Every entry in this file is a machine-learned estimate of what the listed functional would return, not a calculated or measured result. Some random noise has been added.

Within the ML-predicted HSE06 approximation, the total binding energy (energy released on assembling the neutral cluster from isolated neutral defects) for a cluster of one C and one P substituted next to a vacancy in silicon takes the value 2.30 eV.
The interfacial work of separation obtained with ML-predicted r2SCAN+rVV10 for the Mo (110)-on-ZrC (110) (rock salt type) interface carrying chlorine at 1/4 monolayer coverage (remark: this method has passed no lab check, and failed one on pairs that react) is 2.45 J/m2.
Within ML-predicted HSE06, the binding energy (positive if they attract) (between neutral defects) for the complex formed by fluorine at an interstitial site and a substitutional boron dopant (F_i–B_Ge) in α-germanium comes to about 0.4 eV.
Our ML-predicted HSE06 estimate of the binding energy for neutral pair from neutral constituents (positive if bound) for a fluorine interstitial complexed with a silicon-on-oxygen substitution in zinc oxide (ZnO) is 2.9 eV.
According to ML-predicted r2SCAN, the impurity-modified work of separation for V (110) on La2SiO5 (-101) (X1 oxyorthosilicate type) with boron at a coverage of 0.17 ML where the two meet (remark: not checked against measurements) equals 1.5 J/m2.
For Re on Ge's site next to Sc on Ge's site in zinc-blende SiGe (F-43m, an ordered alloy), the binding energy (positive if they attract) (between neutral defects) expected from ML-predicted HSE06 is about 0.8 eV.
Our ML-predicted HSE06 estimate of the binding energy E_b for neutral pair from neutral constituents (energy cost of separating the pair) for Zr_Si–v_Si in silicon-I is 3.3 eV.
The relaxed work of separation (impurity left on the energetically preferred surface) obtained with ML-predicted r2SCAN for Ni (111) in contact with Si3N4 (0001) (β-silicon nitride structure) across an interface containing oxygen at a coverage of 0.44 ML (remark: not checked against measurements) is 1.7 J/m2.
ML-predicted r2SCAN | a single antimony atom replacing Ge at an interface site in the VIr3/Ge (100) stack (remark: an idealized interface) | segregation energy (best interface site versus semiconductor bulk, negative values favour pile-up) | -0.7 eV
